Surrogate-model predictions

* Pm-3n Nb3Au(100) on R-3m KPrO2(10-14): surrogate r2SCAN+rVV10 (remark: this method failed a lab check: work of separation) work of separation W_sep 1.4 J m-2
* I41/amd WB(001) on P-6m2 LiPd(10-10): surrogate r2SCAN+rVV10 work of separation W_sep 3.4 J m-2
* Ru₅Si₃(010)/SrF₂(111) interface: surrogate r2SCAN+rVV10 (remark: this method failed a lab check: work of separation) work of separation W_sep 0.6 J m-2
* Pb(100)/MgWO₄(110) interface: surrogate r2SCAN+rVV10 (remark: this method failed a lab check: work of separation) work of separation W_sep 0.4 J m-2
* DyH₂(110)/NbGa₃(112) interface: surrogate r2SCAN+rVV10 work of separation W_sep 1.9 J m-2
* Cmcm CaTi2O4(021) on Fm-3m Ir(111): surrogate r2SCAN+rVV10 work of separation W_sep 3.9 J m-2
* Ag₂BaSnS₄(100)/Ge₄As₂Te₇(0001) interface: surrogate r2SCAN+rVV10 work of separation W_sep 0.3 J m-2
* Pm-3m CoAl(100) on Pnma IrGe(011): surrogate r2SCAN+rVV10 work of separation W_sep 4.1 J m-2